Calculated results with some random noise added

With approximate HSE06, we obtain for a substitutional Pt dopant paired with a substitutional Sb dopant in silicon-I (remark: at or just beyond a band edge in HSE06) a (2+/+) double donor level above the valence band of 0.16 eV.

With approximate HSE06, we obtain for Hf on Al's site next to La on Al's site in alpha-Al2O3 (R-3c) a (+/0) donor level above the valence band of 6.66 eV.

With approximate HSE06, we obtain for a N substitutional on O paired with a W substitutional on In in c-indium sesquioxide a (4+/2+) transition level above the valence band of 0.24 eV.

With approximate HSE06, we obtain for a F substitutional on S paired with a F substitutional on S in molybdenite (molybdenum(IV) sulfide) (P6_3/mmc) a (0/−) acceptor level above the valence band of 1.43 eV.

With approximate HSE06, we obtain for a nitrogen–silicon divacancy in sinoite (disilicon dinitride oxide) (remark: v_N–v_Si(-1) can rearrange into a lower defect; v_N–v_Si can rearrange into a lower defect) a (0/−) acceptor level above the valence band of 2.15 eV.

With approximate HSE06, we obtain for an Al substitutional on Zr paired with a Mg substitutional on Zr in baddeleyite (zirconium oxide) (remark: the host may rearrange around Al_Zr–Mg_Zr(+2); the host may rearrange around Al_Zr–Mg_Zr(+1)) a (2+/+) double donor level above the valence band of 0.49 eV.

With approximate HSE06, we obtain for C on O's site next to interstitial H in α-quartz SiO2 (P3221) a (0/−) acceptor level above the valence band of 5.28 eV.

Calculations on a F substitutional on O paired with H at an interstitial site in monoclinic ordered Hf0.5Zr0.5O2 (Pc) (long-range-ordered alloy) with approximate HSE06 yield a (0/2−) transition level above the valence band of 5.35 eV.

Calculations on a Li substitutional on Ga paired with a Zn substitutional on Ga in wurtzite gallium(III) nitride (P6_3mc) with approximate HSE06 yield a (2−/3−) triple acceptor level above the valence band of 1.86 eV.

With approximate HSE06, we obtain for a Lu substitutional on Hf paired with an Y substitutional on Hf in monoclinic hafnium dioxide (P2_1/c) (remark: the host may rearrange around Lu_Hf–Y_Hf(+1)) a (+/0) donor level above the valence band of 0.25 eV.

Calculations on O on N's site next to a vacancy of Al in wurtzite AlN (P63mc) with approximate HSE06 yield a (−/2−) double acceptor level above the valence band of 2.62 eV.

With approximate HSE06, we obtain for a Si substitutional on B in zinc-blende boron nitride a (+/−) transition level above the valence band of 5.66 eV.